# Properties predicted by machine learning (not simulated directly)

We ran ML-r2SCAN on TaSi2/GaSb(110) and found that its interface energy is 1.53 J m⁻².
We ran ML-r2SCAN+rVV10 on Ge5TeS4 (Cm) and found that its estimated band gap is 0.53 eV.
We ran ML-r2SCAN+rVV10 on Sn4SBr6 (C2/m) and found that its effective mass of electrons is 0.53 m_e.
When Ba2Mg6NbGa4N11 (P-1) is calculated with ML-r2SCANh, the ΔH_f is -0.87 eV/atom.
We ran ML-r2SCAN on In6RhCa (P4/mmm) and found that its estimated band gap is 0.00 eV.
We ran ML-r2SCAN+rVV10 with HSE06 band edges on a film of KNO3(11-20) on cubic GeTe(110) and found that its VBO (KNO3 − GeTe) is -3.72 eV.
When In2Sc3Y3Se12 (P-1) is calculated with ML-r2SCAN, the effective mass of electrons is 0.92 m_e.
We ran ML-r2SCAN on glassy Sb36Ge8S41Se15 (remark: a learned potential made the glass) and found that its total dielectric constant (electronic + ionic) is 18.4.